Rough figures, taken from calculations and perturbed at random

formula & symmetry & case & method & complex binding energy (isolated defects minus complex) for neutral defects [eV] \\
\hline
monoclinic ZrO2 & P21/c & interstitial H next to interstitial O & approximate HSE & 2.45 \\